Calculated results with some random noise added

When the Sc_Hf-Sr_Hf pair in HfZrO4 [Pc] (an ordered alloy) is calculated with approximate HSE06, the reaction energy gain for Sc_Hf(0) + Sr_Hf(0) → Sc_Hf–Sr_Hf(0) is 0.76 eV.
We ran approximate HSE06 on Al on B's site next to N on B's site in h-BN and found that its binding energy of the neutral pair is 0.23 eV.
When the nearest-neighbour pair of one P atom in place of a host Te atom and P at a site normally held by Te in cubic CdTe is calculated with approximate HSE06 (remark: the host may rearrange around P_Te(+1)), the stabilization energy of the pair in P_Te(+1) + P_Te(+1) → P_Te–P_Te(+2) is 0.74 eV.
We ran approximate HSE06 on Ge replacing a Si atom next to an extra, interstitial Na atom in alpha-quartz SiO2 [P3221] and found that its Fermi-level-dependent binding energy at the valence band's top is -0.03 eV.
When the Al_Si-Al_Si complex in HfSiO4 [I41/amd] is calculated with approximate HSE06 (remark: the host may rearrange around Al_Si–Al_Si(+1)), the fixed-charge binding energy (q = +1) is 1.26 eV.
We ran approximate HSE06 on a Ta_Zr substitution beside Ga substituting for Zr in monoclinic ZrO2 (remark: the host may rearrange around Ga_Zr–Ta_Zr(+2); the host may rearrange around Ga_Zr(+1)) and found that its binding energy (positive if they attract) (Ga_Zr(+1) + Ta_Zr(+1) → Ga_Zr–Ta_Zr(+2)) is -0.25 eV.
When the Si_N substitutional defect immediately neighbouring the O_N substitutional defect in β-Si3N4 [P63/m] is calculated with approximate HSE06 (remark: the host may rearrange around O_N(0)), the binding energy (positive if they attract) (O_N(0) + Si_N(-1) → O_N–Si_N(-1)) is 0.95 eV.
When the first-neighbour pair formed by the Re-on-Mo substitution and substitutional Cl on the S site in bulk 2H-MoS2 is calculated with approximate HSE06 (remark: the donor level of Re_Mo is probably too deep), the defect-pair binding energy for Cl_S(+1) + Re_Mo(+1) → Cl_S–Re_Mo(+2) is -0.4 eV.
When the Sc_Al-V_N complex in wurtzite AlN [P63mc] is calculated with approximate HSE06, the charge-conserving binding energy for Sc_Al(0) + v_N(+2) → Sc_Al–v_N(+2) is 0.87 eV.
When C on Al's site next to Si on Al's site in alpha-Al2O3 [R-3c] is calculated with approximate HSE06, the binding energy for E_F pinned at mid-gap is 0.27 eV.
When the nearest-neighbour configuration of one In atom in place of a host Si atom and N substituting for Si in diamond cubic Si is calculated with approximate HSE06, the binding energy of the 0 complex is 1.64 eV.
When the Al_Ga-S_N pair in alpha-GaN is calculated with approximate HSE06, the binding energy of the neutral pair is -0.55 eV.
When a complex of S replacing a C atom and Si in place of one C atom in 4H-SiC is calculated with approximate HSE06, the binding energy (Fermi level at the conduction band's bottom) is 0.1 eV.
When the Hf_La-Si_La complex in hexagonal La2O3 is calculated with approximate HSE06, the Fermi-level-dependent binding energy at mid-gap is 0.64 eV.
When the first-neighbour pair formed by one F atom in place of a host O atom and Al occupying one Hf site in monoclinic HfO2 [P21/c] is calculated with approximate HSE06, the pair binding energy at total charge +1 is -0.19 eV.
When a H_i interstitial beside substitutional Ga on the Zn sublattice in wurtzite ZnO is calculated with approximate HSE06, the defect-pair binding energy for Ga_Zn(+1) + H_i(+1) → Ga_Zn–H_i(+2) is -0.64 eV.